Estimates, from a fitted model

# ML-estimated energy of formation [eV/at.]; ML-estimated Debye temperature [K]; ML-estimated thermal conductivity [W m⁻¹ K⁻¹]; ML-estimated hardness [GPa]; ML-estimated bulk modulus [GPa]
RbLiSe (P4/nmm) | -1.38 226 1.6 1.0 24
Fe-Co compound Fe2Co7 | -0.05 431 100 1.9 170
AlSeCl | -1.43 191 2.5 1.2 16
K2CoBr4 (potassium cobalt bromide) (P4/mmm) | -1.47 150 1.0 0.58 14
TlVCo2 | 0.08 286 10 4.9 170
O2.94Sn0.7Ge0.3 | -1.22 373 6.0 5.8 67
CdHFO | -1.67 301 2.9 2.2 63
FAlFe | -1.52 472 7.8 6.0 110
Mg-Cd compound Mg5Cd3 | -0.09 268 59 1.4 41
RbGdF4 (rubidium gadolinium fluoride) (I41/a) | -3.95 270 2.6 1.8 50
AgCoO1.854Se0.206 | -0.91 321 3.2 5.2 140
CoB2O4 (P-1) | -2.34 804 10 15 190
Sm2Se2O (P21/c) | -2.77 255 1.9 4.0 80
Ga-Yb compound Ga3Yb (Pm-3m) | -0.47 258 32 2.2 69
TlBr3 (thallium bromide) | -0.58 104 0.43 0.39 13
Ho2Zn | -0.31 216 10 1.5 54
Yb3Bi | -0.63 150 1.2 0.9 34
Cs6Zn3GaBr15 | -1.66 122 0.41 0.68 13
Rh-Co compound RhCo2 | -0.01 433 90 1.8 210
BiTe0.7Se0.3I (Pnma) | -0.29 128 0.53 0.75 21
Sn-Ir compound SnIr3 | -0.17 254 14 6.2 280
Li2MgSc6SO14 | -3.30 591 3.2 8 130
DyOF | -4.22 403 5.1 6.0 140
Ge4In2Te7 | -0.25 183 0.76 1.2 34
Sc2Bi5F21 (scandium bismuth fluoride) | -2.87 276 0.9 2.2 54
K2SCl6 | -1.14 202 1.0 0.9 17
TiTlF7 (titanium thallium fluoride) | -2.79 256 1.3 2.1 32
La-Ga compound La3Ga11 | -0.55 303 24 3.1 74
GaIO | -1.47 199 3.5 2.8 30
Ho-Sc compound HoSc | -0.10 227 12 0.62 47
AsC | 0.36 418 70 10 61
Sb4O11 | -1.39 502 17 10 150